Estimated by a model fitted to DFT

Task: estimate the ML-estimated r2SCAN+rVV10 result for monoclinic BaBiO₃(111) covered by orthorhombic Sb₂S₃(100).
Answer: interfacial work of separation 0.56 J m-2

Q: What does ML-estimated r2SCAN+rVV10 give for Cmcm HfGe2(010) on Fm-3m TaC(100)?
A: The interfacial work of separation is 2.11 J m-2.